* rhombohedral FePaSe₄ (space group R3̄m): ML-r2SCANh high-frequency relative permittivity 14.0
* triclinic Zn₂Si₂AsP₃ (space group P1): ML-r²SCAN electronic part of the relative permittivity at the r²SCAN level 9.8
* monoclinic LaTh₆NbSb₄F₁₉ (space group P2₁/c): ML-r²SCAN high-frequency relative permittivity 5.75
* rhombohedral SrPdO₃ (space group R3̄c): ML-r2SCAN+U and HSE06 high-frequency relative permittivity 11.8
* Rb3LaF6 (space group P21/c): ML-HSE high-frequency relative permittivity 1.96
* orthorhombic K₂MgBr₄ (space group Cmmm): ML-HSE high-frequency relative permittivity 2.65
* monoclinic Mg₁₆Zn₃CdTe₅S₁₅ (space group Cm): ML-HSE06, on the structure from r2SCAN+rVV10 high-frequency dielectric constant (HSE06) 4.49
* monoclinic H₁₉C₈BrN₂ (space group P2₁): ML-r2SCAN and r2SCAN+rVV10 high-frequency relative permittivity 2.55
* trigonal Zn₂O(CN₂) (space group P3m1): ML-r2SCAN+U and HSE06 high-frequency relative permittivity 3.56
* triclinic RaSrMnWO₆ (space group P1̄): ML-HSE high-frequency relative permittivity 4.34
* rhombohedral SrHf(BO₃)₂ (space group R3̄): ML-r²SCAN electronic part of the relative permittivity at the r²SCAN level 3.12
* Al7BP8 (space group Cm): ML-r²SCAN electronic part of the relative permittivity at the r²SCAN level 7.91
* orthorhombic Lu(SeO₃)I (space group Pnma): ML-r²SCAN high-frequency relative permittivity 3.71
* tetragonal CuZnAuI₄ (space group I4̄): ML-r²SCAN electronic part of the relative permittivity at the r²SCAN level 5.56
* ZnGa2Se2S2 (space group P-421m): ML-r²SCAN high-frequency relative permittivity 6.14
* monoclinic K₃GdSc₂O₆ (space group C2/m): ML-r²SCAN electronic part of the relative permittivity at the r²SCAN level 3.63